Neural-network predictions for possibly hypothetical materials (not simulated directly).

1. rhombohedral Cd2AlSbSe2 (R3m, #160): ML-r2SCAN+rVV10 hole mass 0.46 m_e